formula	symmetry	system	method	E_surf [J m⁻²]
Zr4ThSb5	I4/m	(310) surface	ML-r2SCAN+rVV10	0.86
Ni5SiB	P4/mmm, No. 123	(102)-oriented surface	ML-r2SCAN	2.43
Cu5Ge3	P63/mcm	(0001) surface	ML-r2SCAN+rVV10	0.96
Rb2Ba2US6	C2/m	(10-1) surface	ML-r2SCAN+rVV10	0.35